Estimated by a model fitted to DFT

Task: estimate the surrogate r2SCAN+rVV10 result for the fluorite-type PbF$_{2}$(111)/La(111) interface (remark: this method failed a lab check: a work of adhesion's change between two substrates).
Answer: W$_{sep}$ 2.7 J/m2

Q: What does surrogate r2SCAN+rVV10 give for P6222 TaGe2(10-10) on I4/mmm Sr4As2O(001) (remark: this method failed a lab check: work of separation)?
A: The W$_{sep}$ is 1.6 J/m2.

Q: What does surrogate r2SCAN+rVV10 give for I4/mmm SrGa4(103) on Im-3m W(110)?
A: The W$_{sep}$ is 3.1 J/m2.

Task: estimate the surrogate r2SCAN+rVV10 result for VP(10$\bar{1}$0) (P6$_{3}$/mmc) on top of AuZn(100) (Pm$\bar{3}$m).
Answer: W$_{sep}$ 2.1 J/m2

Task: estimate the surrogate r2SCAN+rVV10 result for LuMg(110) (Pm$\bar{3}$m) on top of K$_{2}$S(111) (Fm$\bar{3}$m) (remark: this method failed a lab check: work of separation).
Answer: W$_{sep}$ 0.4 J/m2

Task: estimate the surrogate r2SCAN+rVV10 result for P4/mbm Hf3Si2(100) on Pm-3m FeNi3(100).
Answer: W$_{sep}$ 4.4 J/m2

Task: estimate the surrogate r2SCAN+rVV10 result for V$_{3}$Si(100) (Pm$\bar{3}$n) on top of Ca$_{3}$PN(100) (Pm$\bar{3}$m) (remark: this method failed a lab check: work of separation).
Answer: W$_{sep}$ 2.3 J/m2

Task: estimate the surrogate r2SCAN+rVV10 result for P21/c Co2Al9(101) on R-3m B6P(0001) (remark: this method failed a lab check: work of separation).
Answer: W$_{sep}$ 3.3 J/m2

Task: estimate the surrogate r2SCAN+rVV10 result for Nb$_{3}$Sn(110) (Pm$\bar{3}$n) on top of LiPd(10$\bar{1}$0) (P$\bar{6}$m2).
Answer: W$_{sep}$ 3.7 J/m2

Task: estimate the surrogate r2SCAN+rVV10 result for LaH$_{2}$(111) (Fm$\bar{3}$m) on top of Pt$_{2}$Si(112) (I4/mmm).
Answer: W$_{sep}$ 2.6 J/m2

Q: What does surrogate r2SCAN+rVV10 give for ZrMo$_{2}$(100) (Fd$\bar{3}$m) on top of IrGe(001) (Pnma)?
A: The W$_{sep}$ is 4.6 J/m2.

Task: estimate the surrogate r2SCAN+rVV10 result for Ta$_{2}$GaC(0001) (P6$_{3}$/mmc) on top of ZnGa$_{2}$O$_{4}$(111) (Fd$\bar{3}$m) (remark: this method failed a lab check: work of separation).
Answer: W$_{sep}$ 3.7 J/m2